- amorphous Ge53Zr27Nb20 oxide: ML-r²SCAN+rVV10 (remark: a learned potential made the glass) density 4.36 g/cm³
- a-Nb₀.₆Hf₀.₃Ta₀.₁O₂.₃₅: ML-r²SCAN+rVV10 (remark: a learned potential made the glass) density 5.84 g/cm³
- amorphous Ta41Ni34La25: ML-r2SCAN meta-GGA (remark: a learned potential made the glass) density 10.71 g/cm³
- a-Ti₀.₄₄Al₀.₄₃Zr₀.₁₃O₁.₇₈: ML-r²SCAN+rVV10 (remark: a learned potential made the glass) density 3.89 g/cm³
- a-Ti₀.₄₉Zr₀.₂₉Nb₀.₂₂O₂.₁₁: ML-r²SCAN+rVV10 (remark: a learned potential made the glass) density 4.60 g/cm³
- a-Ca₀.₅Ti₀.₃₂Bi₀.₁₈O₁.₄₁: ML-r²SCAN+rVV10 (remark: a learned potential made the glass) density 4.58 g/cm³
- amorphous Ti69Ni22Si9 oxide: ML-r²SCAN+rVV10 (remark: a learned potential made the glass) density 3.99 g/cm³
- amorphous Al43Sr30Ta27 oxide: ML-r²SCAN+rVV10 (remark: a learned potential made the glass) density 5.14 g/cm³